Approximate values from a learned model (not first-principles results)

Calculations on the Al<sub>0.375</sub>Ga<sub>0.625</sub>As<sub>0.8125</sub>P<sub>0.1875</sub>/AlP heterojunction on In<sub>0.25</sub>Ga<sub>0.75</sub>As(110) with ML-HSE06 + spin-orbit coupling (remark: this method failed a lab check) yield a valence band offset E<sub>v</sub>(Al<sub>0.375</sub>Ga<sub>0.625</sub>As<sub>0.8125</sub>P<sub>0.1875</sub>) − E<sub>v</sub>(AlP) of 0.63 eV.
With ML-r2SCAN+rVV10, we obtain for orthorhombic Li<sub>3</sub>NbSe<sub>4</sub> in Pmn2<sub>1</sub>, orthorhombic an average electron effective mass of 2.8 m_0.
With ML-DFT-r2SCAN, we obtain for Mn3Cu9As3P in Pmmm a shear modulus μ of 38.3 GPa.
With ML-r2SCAN+rVV10, we obtain for hexagonal Ba<sub>3</sub>V<sub>2</sub>S<sub>7</sub> in P6<sub>3</sub>, hexagonal an average electron effective mass of 6.0 m_0.